Rough figures, taken from calculations and perturbed at random

## monoclinic HfO₂ (#14), V_Hf-F_O associate
approximate DFT-HSE06 results
remark: the host may rearrange around F_O–v_Hf(+2); a lower state of F_O–v_Hf(+2) may be missing; v_Hf(+1) can rearrange into a lower defect; the host may rearrange around v_Hf(+1); a lower state of v_Hf(+1) may be missing
binding energy (positive if they attract) (F_O(+1) + v_Hf(+1) → F_O–v_Hf(+2)): 0.25 eV